Surrogate-model predictions

Task: estimate the ML-HSE06 result for a C_N substitution paired with a Re_Ga substitution in wurtzite GaN.
Answer: binding energy (positive if they attract) (C_N(0) + Re_Ga(+2) → C_N–Re_Ga(+2)) 1.91 eV

Task: estimate the ML-HSE06 result for interstitial Cu next to interstitial H in monoclinic HfO2.
Answer: neutral complex dissociation energy 3.17 eV

Q: What does ML-estimated HSE06 give for a complex of substitutional As on the Ga sublattice and W replacing a Ga atom in zinc-blende GaAs?
A: The complex binding energy for total charge +3 is -0.29 eV.

Task: estimate the ML-estimated HSE06 result for the O-on-P substitution directly beside the Co_i defect in zinc-blende InP.
Answer: binding energy (positive if they attract) (between neutral defects) 0.67 eV

Task: estimate the ML-estimated HSE06 result for a nearest-neighbor pair of a Li atom at an interstitial site and N replacing a Si atom in diamond cubic Si (Fd-3m).
Answer: defect-pair binding energy for N_Si(0) + Li_i(+1) → N_Si–Li_i(+1) 0.31 eV

Task: estimate the surrogate HSE06 result for substitutional Si on the O sublattice next to substitutional Sr on the In sublattice in bixbyite In2O3 (Ia-3).
Answer: neutral-state association energy 2.42 eV

Task: estimate the estimated HSE06 result for substitutional Cu on the Ga site directly beside the Mg-on-Ga substitution in β-Ga2O3 (C2/m).
Answer: reaction energy gain for Cu_Ga(+1) + Mg_Ga(0) → Cu_Ga–Mg_Ga(+1) 0.51 eV

Q: What does surrogate HSE06 give for a complex of Cl substituting for O and Te on the O site in hafnon, HfSiO4?
A: The binding energy (positive if they attract) (Cl_O(+1) + Te_O(0) → Cl_O–Te_O(+1)) is 0.53 eV.